Estimates for ideal, clean interfaces

surrogate r2SCAN+rVV10 run on PtSi (011)–Sr (111) interface (remark: this method has passed no lab check, and failed one on pairs that react) finished: work of separation = 2.4 J/m²
surrogate r2SCAN+rVV10 run on Fm-3m Co2FeAl(111) on F-43m CdS(111)A (remark: this method failed a lab check: work of separation) finished: work of separation = 2 J/m²
surrogate r2SCAN+rVV10 run on I41md TaAs(001) on P6/mmm LaZn5(11-21) finished: work of separation = 3.6 J/m²
surrogate r2SCAN+rVV10 run on ZrIr3 (110) on SiGe (110) (remark: this method failed a lab check: work of separation) finished: work of separation = 4.9 J/m²